Machine-learning estimates, not calculations

When As atom at an interstitial site [+3] in SiC (P63mc) (4H) is calculated with ML-estimated r2SCAN, the energy barrier for diffusion (excluding formation) is 2.61 eV.

When the Si-on-Ga substitution and a single Li interstitial side by side in zinc-blende GaAs (F-43m) is calculated with estimated HSE06 (remark: shallow levels aren't counted), the location of ε(+2/0) above the valence band edge is 1.22 eV.

We ran estimated r2SCAN on As migration by the interstitial mechanism in La2O3 (P-3m1) (hexagonal, charge +5) and found that its migration barrier is 2.12 eV.

We ran surrogate HSE06 on diffusing Sb interstitials [+1] in germanium and found that its migration enthalpy is 0.9 eV.

When the Sb interstitial with charge +1 in BeO (wurtzite) is calculated with estimated HSE06, the migration barrier is 1.44 eV.

When Ti at a Zr site beside Al in place of one Hf atom in HfZrO4 (Pc) (an ordered alloy) is calculated with ML-HSE06, the defect-pair binding energy for Al_Hf(-1) + Ti_Zr(-1) → Al_Hf–Ti_Zr(-2) is -0.03 eV.

We ran ML-predicted HSE06 on a complex of the S_N substitutional defect and P on the Al sublattice at nearest-neighbour separation in wurtzite AlN (P63mc) (remark: shallow levels aren't counted) and found that its ε(+1/-1) measured down from the conduction band edge is 1.3 eV.

When a complex of beryllium substituting for gallium and strontium substituting for gallium in CuAu-I ordered InGaAs2 (P-4m2) (an ordered alloy) is calculated with ML-predicted HSE06, the pair binding energy (Be_Ga(-1) + Sr_Ga(-1) → Be_Ga–Sr_Ga(-2)) is -0.06 eV.

We ran surrogate HSE06 on As in place of one O atom paired with an O_i interstitial in α-quartz SiO2 (P3221) and found that its binding energy (Fermi level at the valence band's top) is 4.05 eV.

When B on N moving with a neighbouring V_N in TaN (WC-type) is calculated with surrogate r2SCAN, the migration energy is 4.49 eV.

We ran estimated HSE06 on the Ca_Zr-Cu_i pair in monoclinic ZrO2 (remark: shallow levels aren't counted) and found that its thermodynamic charge transition level (0/-1) from the valence band is 2.88 eV.

When a single Te atom replacing O and a single Hf vacancy on neighbouring sites in monoclinic HfO2 is calculated with surrogate HSE06, the complex binding energy for total charge -4 is 2.5 eV.

We ran ML-estimated r2SCAN on interstitially diffusing Fe in the 0 charge state in Al2O3 (θ-phase) and found that its energy barrier for diffusion (excluding formation) is 0.18 eV.

When Hf at a site normally held by Ga and the Al_Ga substitutional defect on neighbouring sites in wurtzite GaN (P63mc) is calculated with estimated HSE06, the neutral binding energy is 0.02 eV.

We ran ML-predicted HSE06 on the Fe_Zn substitutional defect and the F_i defect on neighbouring sites in InGaZnO4 (P2/m) (an ordered alloy) and found that its binding energy (positive if they attract) (Fe_Zn(+1) + F_i(-1) → Fe_Zn–F_i(0)) is 0.62 eV.

We ran ML-estimated HSE06 on a complex of a Cu atom occupying a Sn site and the Sn vacancy in tetragonal rutile SnO2 (remark: shallow levels aren't counted) and found that its location of ε(+2/+1) above the valence band edge is 0.04 eV.

We ran ML-estimated HSE06 on the nearest-neighbour pair of a vacancy on the Ga sublattice and an empty Ga lattice site in β-Ga2O3 and found that its pair binding energy for a Fermi level at the conduction band's bottom is -1.83 eV.

We ran ML-predicted HSE06 on a complex of Se on the P sublattice and the Hf-on-Ga substitution at nearest-neighbour separation in zinc-blende GaP (F-43m) and found that its binding energy of the complex formed via Hf_Ga(+1) + Se_P(+1) → Hf_Ga–Se_P(+2) is -0.43 eV.

We ran ML-predicted HSE06 on the Ge_Al-Nb_Al pair in rhombohedral LaAlO3 (remark: shallow levels aren't counted) and found that its transition level above valence band (+1/0) is 4.87 eV.

We ran ML-r2SCAN on Ga_C with a neighbouring V_C in TiC (rock-salt) and found that its energy barrier for diffusion (excluding formation) is 4.55 eV.

When the nearest-neighbour configuration of the Zn-on-In substitution and Lu substituting for In in zinc-blende InP (F-43m) is calculated with estimated HSE06, the complex binding energy for total charge -1 is 0.01 eV.

We ran ML-HSE06 on a nearest-neighbor pair of a W atom occupying a Ga site and a N_Sb substitution in GaSb-I (remark: shallow levels aren't counted) and found that its E(0/-1) − E_VBM is 0.62 eV.

When a nearest-neighbor pair of interstitial Si and Pt on the Si site in diamond cubic Si (Fd-3m) is calculated with ML-estimated HSE06 (remark: shallow levels aren't counted), the +2/+1 thermodynamic level below the CBM is 0.91 eV.

When Al on the Ge site paired with a Li interstitial in rutile GeO2 (P42/mnm) is calculated with ML-estimated HSE06, the binding energy (positive if they attract) (Al_Ge(-1) + Li_i(+1) → Al_Ge–Li_i(0)) is 0.52 eV.

We ran ML-estimated HSE06 on S substituting Te and migrating via a Te vacancy in the +2 charge state in CdTe (F-43m) (zinc-blende) and found that its rate-limiting migration barrier is 1.17 eV.

We ran estimated HSE06 on the V_As-Co_i pair in cubic BAs (F-43m) (remark: shallow levels aren't counted) and found that its 0/-1 level relative to the VBM is 1.47 eV.

When Cu interstitial in the -1 charge state in C (Fd-3m) (diamond-cubic) is calculated with estimated r2SCAN, the migration barrier is 2.48 eV.

We ran ML-estimated r2SCAN on P migration by the vacancy mechanism in In2O3 (Ia-3) (bixbyite, on O's site, paired with a vacancy of O, charge +1) and found that its migration barrier is 2.26 eV.

We ran ML-estimated HSE06 on substitutional Zn on the Sr site immediately neighbouring the Ga_Sr substitutional defect in tetragonal SrTiO3 (I4/mcm) (remark: shallow levels aren't counted) and found that its (+3/+2) level measured from the valence band maximum is 0.34 eV.

We ran ML-predicted HSE06 on a Zn vacancy beside C at an O site in wurtzite ZnO (remark: shallow levels aren't counted) and found that its transition level above valence band (+5/+4) is 0.19 eV.

When the +1 state of diffusing W interstitials in YF3 (Pnma) (orthorhombic) is calculated with estimated r2SCAN, the migration barrier is 1.54 eV.

We ran ML-estimated HSE06 on O on Ge's site next to Se on Ge's site in zinc-blende SiGe (an ordered alloy) (remark: shallow levels aren't counted) and found that its thermodynamic charge transition level (+1/0) from the valence band is 0.54 eV.